ML estimates (not calculations):

We ran ML-GGA-PBEsol on Pd5Se4 (space group P21/c) and found that its phonon-limited resistivity at 300 K is 43.6 μΩ cm.

When Ge6 Zr23 (space group Fm-3m) is calculated with ML-GGA-PBEsol, the phonon-limited resistivity at 300 K is 175 μΩ cm.

When C8 Mn1 Os3 (space group P6_3/mmc) is calculated with ML-GGA-PBEsol, the phonon-limited resistivity at 300 K is 17.0 μΩ cm.

We ran ML-r²SCAN on Cu4 K1 Zn4 Zr3 (space group Immm) and found that its phonon-limited resistivity at 300 K is 57 μΩ cm.

We ran ML-r²SCAN on Mn5 O1 Si3 (space group P2_1/m) and found that its phonon-limited resistivity at 300 K is 81 μΩ cm.

When Ge2 Ni1 Y6 (space group P-62m) is calculated with ML-r²SCAN, the phonon-limited resistivity at 300 K is 119 μΩ cm.

When Mo1 V6 W3 (space group P2_1/m) is calculated with ML-r²SCAN, the phonon-limited resistivity at 300 K is 24.6 μΩ cm.

We ran ML-r²SCAN on Ce3NiGe2 (space group Pnma) and found that its phonon-limited resistivity at 300 K is 195 μΩ cm.